These calculated values have been blurred a little, so none is exact.

The approximate r²SCAN result for the donor level (1+/0) above Ev of a pair made of zinc incorporated on the indium sublattice and hafnium incorporated on the indium sublattice in bixbyite diindium trioxide (Ia-3, #206) is about -0.06 eV.
For a pair made of an aluminum vacancy and magnesium incorporated on the aluminum sublattice in theta-aluminum(III) oxide (remark: Mg_Al–v_Al(+2) can rearrange into a lower defect; the host may rearrange around Mg_Al–v_Al(+2); the host may rearrange around Mg_Al–v_Al(+1); Mg_Al–v_Al can rearrange into a lower defect), the double donor level (2+/1+) above Ev expected from approximate HSE is about 0.5 eV.
For a pair made of an oxygen vacancy and scandium incorporated on the magnesium sublattice in cubic magnesium monoxide (MgO) (Fm-3m, #225), approximate HSE gives the donor level (1+/0) above Ev as about 5.7 eV.
Modelling a pair made of hydrogen at an interstitial site and aluminum incorporated on the titanium sublattice in rutile titanium(IV) oxide (P4_2/mnm, #136) (remark: sensitive to the host's soft mode) with approximate HSE, one finds that the donor level (1+/0) above Ev is 1.12 eV.
The approximate HSE prediction for the acceptor level (0/1−) above Ev of a pair made of hydrogen at an interstitial site and carbon incorporated on the oxygen sublattice in alpha-quartz silicon(IV) oxide (P3_221, #154) is about 5.28 eV.
Q: What is the approximate HSE transition level (2−/4−) above Ev for a silicon–oxygen divacancy in alpha-quartz silicon(IV) oxide (remark: v_O–v_Si(-2) may not be converged; v_O–v_Si(-4) may not be converged)? A: 7.9 eV.
The value we adopt for the approximate PBE0 double donor level (2+/1+) above Ev of a pair made of hydrogen at an interstitial site and a silicon antisite on the hafnium site in hafnon (hafnium(IV) silicate) is about 0.9 eV.
Our approximate r²SCAN estimate of the double donor level (2+/1+) above Ev for Zn on Al's site next to interstitial H in alpha-Al2O3 (R-3c) is about -0.1 eV.
If approximate HSE is used for Al vacancy in θ-Al2O3 (C2/m) (remark: v_Al(-3) may not be converged), the resulting triple acceptor level (2−/3−) above Ev is about 2.4 eV.
Method: approximate r²SCAN; property: transition level (2+/0) above Ev; structure: a pair made of fluorine incorporated on the carbon sublattice and boron incorporated on the carbon sublattice in 4H-carborundum; value: about 0.94 eV.
The approximate HSE value of the acceptor level (0/1−) above Ev for a pair made of lithium incorporated on the zinc sublattice and aluminum incorporated on the gallium sublattice in monoclinic indium gallium zinc oxide (InGaZnO4) (P2/m, #10, chemically ordered alloy) is about 0.55 eV.
Approximate PBE0 puts the donor level (1+/0) above Ev for a pair made of magnesium incorporated on the gallium sublattice and carbon incorporated on the oxygen sublattice in monoclinic gallium sesquioxide (remark: the host may rearrange around C_O–Mg_Ga(+1)) at 3.17 eV.
As for a pair made of oxygen incorporated on the nitrogen sublattice and oxygen incorporated on the nitrogen sublattice in h-boron nitride (remark: the host may rearrange around O_N–O_N(-2)), the double acceptor level (1−/2−) above Ev with approximate PBE0 comes out at about 5.96 eV.
Evaluating the transition level (0/2−) above Ev for a pair made of hydrogen at an interstitial site and carbon incorporated on the aluminum sublattice in corundum (aluminum(III) oxide) (remark: C_Al–H_i(-2) has rearranged away from the named sites) with approximate r²SCAN gives about 5.16 eV.
The table lists the approximate HSE double acceptor level (1−/2−) above Ev for a pair made of substitutional carbon and substitutional carbon in diamond cubic elemental silicon as about 1.1 eV.
The approximate PBE0 data give the double donor level (2+/1+) above Ev for Y on Al's site next to Y on Al's site in alpha-Al2O3 (R-3c) as about 0.76 eV.
As for a pair made of a carbon vacancy and vanadium incorporated on the silicon sublattice in 4H-carborundum, the donor level (1+/0) above Ev with approximate r²SCAN comes out at about 1.25 eV.
In approximate HSE, the donor level (1+/0) above Ev associated with F on O's site next to interstitial F in bixbyite In2O3 (Ia-3) is about 0.12 eV.
